Estimates, from a fitted model

Columns: ML-estimated formation enthalpy [eV/atom]; ML-estimated volume per atom [Å³ per atom]; ML-estimated bulk modulus K [GPa]
F4LaLi: -4.07, 12.8, 77
HoIr5: -0.30, 16.8, 243
F6RhZn: -2.01, 12.4, 26.3
ClH4O4P: -1.42, 11.6, 18.8
Na2O7Si3: -2.94, 11.9, 74
AlCs3F18Rb4Re2: -2.99, 18.1, 29.0
CuI2: -0.23, 32, 17.6
CuH2: 0.13, 7.4, 60
Hf0.9Zr0.1B0.98: -0.84, 13.1, 196
CaEr4Mn4O15: -2.99, 11.0, 210
ClOSc: -3.34, 17.9, 42.5
HfBeI6: -0.91, 37, 12.3
SrMn2: 0.09, 23, 45.3
Lu3Se4: -2.00, 25, 67
LiOTl: -1.26, 16.5, 25.6
AuCNS: 0.35, 19.5, 15.8
CuK2O2: -1.29, 18.2, 43.9
Co3Pt: -0.11, 12.2, 209
BaBr4S: -1.35, 33, 18.9
K2O3Ti: -2.69, 16.6, 53
BrF2KO2: -1.14, 17.4, 16.5
B4.222C0.95Ge0.05: -0.11, 7.7, 233
Rb2I2Br: -1.56, 45, 10.8
H2K2O5P2: -2.01, 14.5, 21.7